Estimated by a model fitted to DFT

compound, space group, case, theory, result
SiC, F-43m, "Sc on Si moving with a neighbouring V_Si carrying total charge -1, 3C", ML-predicted HSE06, hopping barrier for long-range diffusion 4.72 eV
SnO, P4/nmm, "Cu_i with charge +2, tetragonal", surrogate r2SCAN, migration barrier 0.66 eV
ZnSe, F-43m, "migration of interstitial aluminum, zinc-blende, charge -1", ML-r2SCAN, diffusion barrier 1.02 eV
Y3Al5O12, Ia-3d, "Hf migration by the interstitial mechanism, garnet, charge +4", estimated r2SCAN, activation energy for migration 1.62 eV
monoclinic ZrO2, -, interstitial Pt atoms [+4], ML-estimated r2SCAN, migration energy 3.46 eV
monoclinic HfO2, -, W interstitial with charge +4, ML-predicted HSE06, long-range migration barrier 2.73 eV
Sc2O3, Ia-3, "tungsten hopping via vacancies, bixbyite, on Sc's site, paired with a vacancy of Sc, charge 0", surrogate r2SCAN, kinetic barrier to long-range diffusion 3.4 eV
elemental silicon, -, "interstitial vanadium diffusion, q=+1", ML-estimated HSE06, migration barrier 1.24 eV
LaAlO3, R-3c, "Ta migration by the interstitial mechanism, rhombohedral, charge +5", ML-r2SCAN, migration barrier 3.5 eV
LiTaO3, R3c, "interstitial Sb with charge -1, rhombohedral", ML-estimated r2SCAN, migration barrier 0.8 eV